Calculated results with some random noise added

compound, space group, case, theory, remark, result
4H-SiC, P63mc, As on Si's site next to Si on C's site, approximate HSE06 hybrid DFT, As_Si–Si_C(+1) can rearrange into a lower defect; As_Si–Si_C can rearrange into a lower defect, binding energy E_b for neutral pair from neutral constituents (positive if bound) 0.67 eV
monoclinic HfO2, P21/c, F on O's site next to Lu on Hf's site, approximate HSE06 hybrid DFT, at or just beyond a band edge in HSE06, (-/2-) thermodynamic transition level above the valence band edge 5.85 eV